Output of a DFT surrogate for known or invented materials (not calculations):

Q: What does ML-r2SCAN+rVV10 give for ZrTi3O8 in Amm2 (at 300 K)?
A: The thermal diffusivity of the lattice is 1.41 mm²/s.